Machine-learning estimates for known or invented materials (not simulated directly).

Task: estimate the ML-DFT-r2SCAN result for ordered Ba$_{1.5}$Ca$_{1.5}$In$_{2}$Ni$_{6}$Sb [#1].
Answer: average sound velocity 2.3 km/s

Q: What does ML-DFT-HSE06 give for HfMnSe$_{3}$ [#12]?
A: The refractive index anisotropy (Δn) is 0.28.

Task: estimate the ML-DFT-r2SCAN result for ZnHfCu$_{2}$ [#225].
Answer: lightness (L*) 72

Task: estimate the ML-r²SCAN+rVV10 result for ordered Bi$_{2}$Te$_{1.5}$Se$_{1.5}$ [#160] (temperature: 300 K).
Answer: percentage share of four-phonon interactions in the scattering of heat-conducting phonons 7

Q: What does ML-DFT-r2SCAN give for Y2Pt3OSi4 [P-4m2]?
A: The ε″(633 nm) is 13.

Task: estimate the ML-DFT-HSE06 result for Y5Sb2Te3Au5Se5S10 [Cmcm].
Answer: predicted smallest direct gap including spin–orbit coupling (SOC) 1.0 eV

Task: estimate the ML-DFT-r2SCAN result for SnIn$_{3}$Cu$_{4}$ [#25].
Answer: lightness (L*) 90

Q: What does ML-DFT-r2SCAN give for NaH2PO3 [Pna21]?
A: The maximum longitudinal piezoelectric voltage coefficient g$_{33}$* is 102 mV m/N.

Q: What does ML-r²SCAN + SOC give for PtHg$_{2}$Se$_{4}$ [#11]?
A: The spin splitting Δ$_{CB}$ is 0 meV.

Q: What does ML-r²SCAN+U give for Na$_{2}$CrCO$_{7}$Sb [#2]?
A: The ΔE to next VB (same spin) is 0.03 eV.

Q: What does ML-DFT-r2SCAN give for CdPdIn [P-62m]?
A: The lightness (L*) is 85.

Task: estimate the ML-r²SCAN+rVV10 result for Ba$_{3}$As$_{2}$O$_{8}$ [#14].
Answer: hole effective mass along the c axis 7 m_0